# Output of a DFT surrogate for known or invented materials (not first-principles results)

ML-r2SCAN predicts that Ca$_3$Zn$_3$Pb$_2$F$_{12}$ in P$\bar{1}$ has an electron density of states mass of 1.16 m_e.